Estimated by a model fitted to DFT

| crystal | symmetry | case | theory | remark | result |
|---|---|---|---|---|---|
| w-AlN | - | aluminum on the nitrogen site next to lithium substituting for aluminum | ML-estimated HSE06 | - | reaction energy gain for Al_N(+4) + Li_Al(-1) → Al_N–Li_Al(+3) 5.8 eV |
| monoclinic HfO2 | P21/c | Be substituting for Hf paired with an extra, interstitial N atom | ML-predicted HSE06 | - | binding energy associated with Be_Hf(-2) + N_i(-1) → Be_Hf–N_i(-3) 0.3 eV |
| 4H-SiC | P63mc | interstitial Cu next to interstitial N | ML-predicted HSE06 | - | binding energy with the Fermi level at the valence band's top 0.13 eV |
| monoclinic ZrO2 | P21/c | nearest-neighbor pair of Ga in place of one O atom and Ca on the Zr site | ML-HSE06 | shallow levels aren't counted | transition level above valence band (-1/-2) 3.48 eV |
| diamond cubic Si | - | Bi on Si's site next to Li on Si's site | surrogate HSE06 | - | complex binding energy with E_F at the conduction band's bottom 1.29 eV |
| Ga2O3 | C2/m | +1 state of substitutional I on the O sublattice diffusing with a O vacancy, β-phase | surrogate HSE06 | - | migration barrier 3.75 eV |
| α-quartz SiO2 | P3221 | Nb_Si-V_Si pair | ML-estimated HSE06 | shallow levels aren't counted | position of the +1/0 level above the VBM 1.94 eV |
| Al2O3 | - | +1 state of interstitially diffusing Mo, θ-phase | ML-predicted HSE06 | - | activation energy for migration 0.65 eV |
| B1 MgO | - | single Cr interstitial paired with the Nb_Mg substitutional defect at nearest-neighbour distance | ML-estimated HSE06 | shallow levels aren't counted | transition level above valence band (+6/+5) 0.99 eV |
| hexagonal La2O3 | - | Y occupying one La site with N at an interstitial site as its nearest neighbour | estimated HSE06 | shallow levels aren't counted | +1/-1 charge-state transition energy above the VBM 2.6 eV |
| wurtzite GaN | P63mc | Sn at a site normally held by Ga in the first coordination shell of a single Cu interstitial | ML-HSE06 | - | binding energy (positive if they attract) (Fermi level at the valence band's top) -1.07 eV |